Compound & Space group & System & Theory & Remark & Result \\
\hline
amorphous Si47B31Zn13Zr9 oxide & - & - & ML-r2SCAN with HSE06's shift & a learned potential made the glass; this method failed a lab check & predicted Tauc gap 5.97 eV \\
monoclinic As3 Fe2 O15 Pr1 Sn2 Ti1 & #11 & - & ML-r2SCAN+U & - & shear modulus 41.3 GPa \\
monoclinic Fe3 Pd1 & #12 & (0 0 1)-oriented surface & ML-PBEsol & - & surface energy 2.05 J/m² \\
monoclinic Br1 H1 S7 Sn6 Zn1 & #15 & - & ML-r2SCAN+rVV10 & - & formation energy -0.51 eV per atom \\
β-Co(111)/MgS(100) interface & - & - & ML-r2SCAN+rVV10 & this method failed a lab check & work of separation 1.13 J/m² \\
orthorhombic La3 Sb2 Sr3 & #38 & - & ML-r²SCAN & - & plasma frequency 1.46 eV \\
Mg$_{0.75}$Hg$_{0.25}$S/Zn$_{0.3125}$Mg$_{0.6875}$S$_{0.5}$Se$_{0.5}$ heterostructure, (001) orientation, at the in-plane lattice constant of GaAs & - & - & ML-HSE06 with spin–orbit coupling & this method failed a lab check & hole barrier from the first layer into the second -0.18 eV \\
Ba2Sn2Bi & Cmmm & - & ML-r2SCAN+rVV10 & - & formation energy -0.82 eV per atom \\
Rh3P2 & P-4m2 & - & ML-r²SCAN & - & predicted band gap 0.00 eV \\
monoclinic NiCrO$_3$·2H$_2$O & #14 & evaluated at temperature T = 300 K & ML-r2SCAN+U & - & isotopically pure lattice thermal conductivity 6.6 W/(m K) \\
monoclinic Ce2 Zn1 & #15 & (1 1 $\bar{1}$)-oriented surface & ML-r²SCAN & - & surface energy 1.00 J/m² \\
orthorhombic Ag1 Ir1 Y4 & #65 & - & ML-r²SCAN & - & plasma frequency 2.73 eV \\
hexagonal Zr & #194 & single tin impurity atom & ML-r²SCAN & - & heat of solution from its element -1.29 eV \\
tetragonal Cd1 Cu2 Pr2 & #127 & - & ML-r²SCAN & - & bulk modulus 63 GPa \\
Cu & - & single titanium impurity atom & ML-r²SCAN & - & heat of solution from its element 0.26 eV \\
Hf$_{0.73}$Ga$_{0.18}$W$_{0.09}$O$_2$ glass & - & - & ML-r2SCAN+rVV10 & a learned potential made the glass & formation energy -3.28 eV/atom \\